Estimated by a model fitted to DFT

With ML-predicted HSE06, we obtain for a defect pair of Sc incorporated on the Hf sublattice and a Co interstitial defect in monoclinic HfO2 (P21/c) an association energy for Sc_Hf (q = -1) + Co_i (q = -1) ⇌ (Sc_Hf-Co_i) (q = -2) (> 0 is attractive) of 0.09 eV.
With estimated HSE06, we obtain for a defect pair of Ga incorporated on the Al sublattice and N incorporated on the O sublattice in sapphire (Al2O3) an association energy for Fermi energy at mid-gap (> 0 is attractive) of 0.24 eV.